| formula | method | remark | estimated Tauc optical gap [eV] |
|---|---|---|---|
| amorphous In54P23Ge12S11 oxide | ML-r²SCAN with HSE06's shift | a learned potential made the glass; this method failed a lab check | 3.64 |
| a-Sn0.28Se0.72 | ML-r²SCAN with HSE06's shift | a learned potential made the glass; this method failed a lab check | 1.14 |
| a-Hf0.45Zr0.45La0.1O1.95 | ML-r²SCAN with HSE06's shift | a learned potential made the glass; this method failed a lab check | 5.24 |
| a-Ta0.63Ge0.37O2.315 | ML-r²SCAN with HSE06's shift | a learned potential made the glass; this method failed a lab check | 4.92 |